| Compound | Symmetry | System | Theory | Mean lattice thermal conductivity with one isotope of each element at 300 K by the Boltzmann equation in r2SCAN [W/(m K)] |
|---|---|---|---|---|
| CdHoLiP2 | P212121, orthorhombic | temperature: 300 | ML-DFT (r2SCAN) | 2.51 |
| ordered Ga0.5Al0.5I2 | Pc, monoclinic | temperature: 300 | ML-r2SCAN+rVV10 | 0.275 |